At the ML-r2SCAN level, the (001) surface of monoclinic Y$_{2}$IrGe (P2$_{1}$/m) shows an E$_{surf}$ of 1.05 J/m^2. According to ML-r2SCAN, a neutral V vacancy in BaTa2V2O11 (R-3m) (V-rich) has a formation energy of 12.80 eV. At the ML-r²SCAN+U+rVV10 level, orthorhombic Ca$_{7}$YMg$_{14}$Mn$_{2}$B$_{6}$O$_{34}$ (P2$_{1}$2$_{1}$2$_{1}$) shows an estimated band gap of 1.93 eV. According to ML-HSE06+SOC, the Si$_{1-x}$Ge$_{x}$ (x = 0.25)–ZnSe heterointerface on Ge(110) (remark: this method failed a lab check) has a conduction-band edge of ZnSe above that of Si$_{0.75}$Ge$_{0.25}$ of 0.24 eV.